Surrogate-model predictions

Task: estimate the ML-estimated r2SCAN+rVV10 result for I41md NbAs(001) on I-42m Cu2CdSiTe4(103) (remark: this method failed a lab check: work of separation).
Answer: work of separation 2.53 J/m²

Task: estimate the ML-estimated r2SCAN+rVV10 result for hexagonal NiAs(10$\bar{1}$1) on a matlockite-type PbBrF(001) substrate (remark: this method failed a lab check: work of separation).
Answer: work of separation 0.55 J/m²

Q: What does ML-estimated r2SCAN+rVV10 give for cubic YH$_{2}$(110) on a bcc Cr(111) substrate?
A: The work of separation is 2.31 J/m².

Task: estimate the ML-estimated r2SCAN+rVV10 result for P4/mmm TaRu(101) on Fd-3m Si(111) (remark: this method failed a lab check: work of separation).
Answer: work of separation 3.6 J/m²